Surrogate-model predictions

According to ML-predicted HSE06, Ba on Hf's site next to Ta on Si's site in hafnon, HfSiO4 (remark: shallow levels aren't counted) has a -1/-2 level relative to the VBM of 6.14 eV. According to ML-HSE06, fluorine replacing an oxygen atom paired with selenium substituting for oxygen in anatase TiO2 (remark: shallow levels aren't counted) has a (+5/+3) level measured from the valence band maximum of 1.5 eV. According to surrogate HSE06, a Co_i interstitial beside Ti substituting for Al in wurtzite AlN (remark: shallow levels aren't counted) has a transition level above valence band (+1/0) of 3.93 eV. At the ML-estimated HSE06 level, the Mn_Y-P_O complex in bixbyite Y2O3 (remark: shallow levels aren't counted) shows a +2/+1 charge-state transition energy above the VBM of 2.58 eV.